Estimates, from a fitted model

Columns: ML-estimated Debye temperature θ_D [K]; ML-estimated average volume per atom [Å³]; ML-estimated modulus of elasticity [GPa]; ML-estimated highest zone-center phonon frequency [cm⁻¹]; ML-estimated heat conductivity [W/(m K)]
NiFeSi3, 543, 12.59, 223, 409, 21.7
Sb6Ta, 210, 27.0, 80, 192, 10.9
MoNi3N, 401, 10.72, 248, 582, 13.3
Os3Ge0.93P0.07, 304, 14.00, 297, 302, 8.3
MgMo, 348, 17.99, 123, 317, 32.6
V0.4Ta0.6, 257, 16.49, 135, 295, 16.0
K18Al2Sn3Se15, 175, 32.7, 22.2, 321, 0.62
SrCs2GeSe4, 147, 34.5, 23.6, 283, 0.61